{"compound": "amorphous Si72Y25Fe3 oxynitride with 50% N", "method": "ML-r2SCAN meta-GGA", "remark": "a learned potential made the glass", "εs": 10.5}
{"compound": "Ta2ORe", "space_group": "P4/mmm", "system": "(001) face", "method": "an ML model of the study of adsorption in HSE06+D4 (starting from r²SCAN's structures)", "H adsorption energy (HSE06+D4) [eV]": -0.72}